Machine-learning estimates, not calculations

1. α-quartz GeO2 (P3121), first-neighbour pair formed by a single Ti atom replacing Ge and the O monovacancy: ML-estimated HSE06 (remark: shallow levels aren't counted) transition level above valence band (+2/0) 2.98 eV
2. rutile SnO2 (P42/mnm), Mg on Sn's site next to interstitial vanadium (V, which isn't a vacancy): ML-predicted HSE06 (remark: shallow levels aren't counted) (2+/+) thermodynamic transition level above the valence band edge 0.23 eV
3. α-GaN, copper interstitial paired with a vanadium interstitial: ML-HSE06 binding energy ((Cu_{i}–vanadium_{i})^1+ from Cu_{i}^1+ + vanadium_{i}^0, > 0 is attractive) 0.98 eV
4. θ-Al2O3, extra Co atom between lattice sites paired with the C_O substitutional defect at nearest-neighbour distance: surrogate HSE06 charge-neutral pair binding energy 3.5 eV
5. zinc-blende ZnTe, Sn interstitial in charge state 0: ML-r2SCAN rate-limiting migration barrier 0.7 eV
6. GaP (F-43m), Hf migration by the interstitial mechanism, zinc-blende, charge +2: ML-r2SCAN migration barrier 1.72 eV
7. monoclinic ZrO2 (P21/c), Te substituting for O adjacent to substitutional La on the Zr site: ML-HSE06 (remark: shallow levels aren't counted) E(+6/+5) − E_VBM 0.05 eV
8. anatase TiO2, Be atom occupying a Ti site paired with a Ti vacancy: surrogate HSE06 (remark: shallow levels aren't counted) (+1/0) level measured from the valence band maximum 0.83 eV
9. wurtzite AlN, Cl on the N sublattice directly beside Y substituting for Al: ML-HSE06 (remark: shallow levels aren't counted) +2/+1 level, VBM-referenced 4.6 eV
10. rhombohedral LaAlO3, one Co atom in an interstitial position immediately neighbouring Ga substituting for O: ML-HSE06 (remark: shallow levels aren't counted) ε(-2/-3) above the valence band maximum 5.27 eV
11. bulk hexagonal BN, Sb at a site normally held by B next to Si substituting for B: estimated HSE06 (remark: shallow levels aren't counted) location of ε(0/-1) above the valence band edge 3.76 eV
12. Cu2O (Pn-3m), migration of interstitial Sb, cuprite, charge +1: ML-predicted r2SCAN hopping barrier for long-range diffusion 0.59 eV